A fitted model's guesses for known or invented materials (not calculations).

ML-r2SCAN predicts that a-La0.62Al0.24Si0.14O1.57 (remark: a learned potential made the glass) has a formation energy per atom (ΔEf) of -3.46 eV/atom.
ML-r2SCAN+rVV10 predicts that SiP2O7NH3 (P3, no. 143) has an estimated VBM–CBM gap of 6.53 eV.
ML-r2SCAN gives the (201) surface plane of Ta2FeB2 (P4/mbm, no. 127) an E_vac − EF of 4.57 eV.
ML-r2SCAN+U gives SrTi2CuN4O16 (I212121) (at 300 K) a phonon thermal conductivity of the isotopically pure crystal of 1.09 W m-1 K-1.
ML-r2SCAN+U predicts that Cs3FeCuNi3F15 (P6_3/mmc, no. 194) has an estimated VBM–CBM gap of 0.62 eV.
ML-r2SCAN+rVV10 predicts that RbBr (110) covered by TiAl3 (001), fit 2 (remark: this method failed a lab check) has a work of separation W_sep of 0.42 J/m².
ML-r2SCAN+rVV10 with HSE06 band edges predicts that monolayer Bi2Se3 in contact with W (111) (remark: this method failed a lab check) has an electron injection barrier of -0.51 eV.
ML-r2SCAN+rVV10 with HSE06 band edges gives Sn(100) on In2O3(01−12) (corundum structure) an electron injection barrier of -0.35 eV.
ML-r2SCAN predicts that Co2YSi (Fm-3m, no. 225) has an estimated VBM–CBM gap of 0.00 eV.
ML-r2SCAN+rVV10 gives the Co (0001)–Ti-terminated Ti2AlC (0001) (211 MAX structure) interface (remark: this method failed a lab check) a work of separation W_sep of 5.10 J/m².
ML-r2SCAN with HSE06's shift gives a-Ag0.24Ge0.1Te0.18S0.48 (remark: a learned potential made the glass; this method failed a lab check) an estimated Tauc optical gap of 0.94 eV.
ML-r2SCAN gives the (013) surface plane of Ir2Pd (Immm, no. 71) an E_vac − EF of 5.34 eV.
ML-r2SCAN+rVV10 with HSE06 band edges gives K (111) on an OsSb2 (010) substrate (remark: this method failed a lab check) an electron injection barrier of 0.14 eV.
ML-r2SCAN predicts that Ra8HfZr7O24 (I4/mmm, no. 139) has a shear modulus of elasticity of 95 GPa.
ML-r2SCAN+rVV10 gives the CuPd (110)–W-terminated WC (0001) (tungsten carbide structure) interface (remark: this method failed a lab check) a work of separation W_sep of 4.67 J/m².
ML-r2SCAN on a learned potential's paths gives migration of the mercury interstitial in mercury titanate (HgTiO3) (R-3, no. 148) (ion charge: 2, path: the easiest) a barrier height for migration of 0.51 eV.